ML estimates for materials that may not exist:

Within ML-DFT-r2SCAN, SiTiON glass (31.7 at.% Si, 5.2 at.% Ti, 41.6 at.% O and 21.5 at.% N) (remark: a learned potential made the glass) is found to have a formation energy of -2.21 eV/atom.